Machine-learning estimates, not calculations

Compound; Functional; Remark; Work of separation [J/m²]
hexagonal V₂AlC(0001) deposited on monoclinic As₂Se₃(010); ML-r2SCAN+rVV10; this method failed a lab check: work of separation; 3.29
MAX-phase Zr₂InN(0001) deposited on TaN(10-10) [P-6m2]; ML-r2SCAN+rVV10; -; 4.22
P4/nmm TmOI(001) on F-43m ZnS(100); ML-r2SCAN+rVV10; -; 0.34
C15 MgCu₂(100) deposited on tetragonal Nb₅Si₃(100); ML-r2SCAN+rVV10; -; 3.2